# Neural-network predictions for materials that may not exist (not calculations)

| Formula | Symmetry | System | Theory | Remark | Result |
|---|---|---|---|---|---|
| HLiGa₂Se₄ | P2/c | - | ML-r²SCAN+rVV10 | - | average electron effective mass 0.34 m0 |
| LiIrF₄ | I4₁/a | (112) face | ML-r2SCAN meta-GGA | - | surface energy σ 0.81 J/m² |
| Si₀.₆₁Ta₀.₃₉OxNy glass (N/(N+O) = 0.11) | - | - | ML-r2SCAN meta-GGA | a learned potential made the glass | formation energy -2.67 eV atom⁻¹ |
| YCo₂Zn₂₀ | Fd-3m | (110) face | ML-r2SCAN meta-GGA | - | workfunction 4.19 eV |
| Ba₀.₅₆Ti₀.₂₂Al₀.₂₂O₁.₃₃ glass | - | - | ML-r2SCAN meta-GGA | a learned potential made the glass | DC dielectric constant 14.2 |
| Rb₂GeSi₆O₁₅ | Cc | - | ML-r2SCAN meta-GGA | - | electronic part of the relative permittivity at the r²SCAN level 2.42 |
| CdZnGe₂P₄ | I-4 | (110) face | ML-r2SCAN meta-GGA | - | surface energy σ 0.80 J/m² |
| La₅Tc₂O₁₂ | C2/m | - | ML-r²SCANh | - | optical dielectric constant 5.29 |